Learned estimates of DFT results (not simulated directly).

We ran ML-DFT-r2SCAN on MgZrAl4In3N9 [Cmc21] and found that its total (electronic + ionic) dielectric constant is 10.5.

When Rb4CdCl6 [R-3c, #167] is calculated with ML-r2SCAN and r2SCAN+rVV10, the total (electronic + ionic) dielectric constant is 5.72.

We ran ML-r2SCAN+rVV10 on NaAlS2 [R-3m, #166] and found that its total (electronic + ionic) dielectric constant is 10.9.

When RbLiMoO4 [Cc, #9] is calculated with ML-DFT-r2SCAN, the total (electronic + ionic) dielectric constant is 5.53.

We ran ML-DFT-r2SCAN on K3Ta2NbAg6S12 [P-1, #2] and found that its total (electronic + ionic) dielectric constant is 7.6.

We ran ML-DFT-r2SCAN on Ca2La2MgTi3O12 [P1, #1] and found that its total (electronic + ionic) dielectric constant is 91.

We ran ML-DFT-r2SCAN on Cu3NbTe4 [P-43m, #215] and found that its total (electronic + ionic) dielectric constant is 9.6.

When Cu2ZnGeS4 [Pmn2_1, #31] is calculated with ML-DFT-r2SCAN, the total (electronic + ionic) dielectric constant is 10.0.

We ran ML-DFT-HSE06 on CsRbWO4 [C2/m, #12] and found that its total (electronic + ionic) dielectric constant is 6.38.

We ran ML-HSEsol on LiInGe2Se6 [Cc, #9] and found that its total (electronic + ionic) dielectric constant is 8.8.

We ran ML-DFT-r2SCAN on CaHfMg7Ti7O24 [P312, #149] and found that its total (electronic + ionic) dielectric constant is 27.0.

When GeO [Fm-3m, #225] is calculated with ML-r2SCAN+U and HSE06, the total (electronic + ionic) dielectric constant is 42.9.

We ran ML-PBEsol+U on La2Cu2O5 [Pbam, #55] and found that its total (electronic + ionic) dielectric constant is 29.3.

We ran ML-r2SCANh on Sr3SiGeSb4 [P4_332, #212] and found that its total (electronic + ionic) dielectric constant is 18.8.

When Fe4MoSeO12 [C2/m, #12] is calculated with ML-r2SCAN+U, with PBEsol+U's ε∞, the total (electronic + ionic) dielectric constant is 21.8.

When MgAl2S4 [P1] is calculated with ML-DFT-r2SCAN, the total (electronic + ionic) dielectric constant is 6.9.